crystal	symmetry	theory	heat of formation [eV atom⁻¹]
CrCoLi2S4	C2/m	ML-r2SCAN	-1.07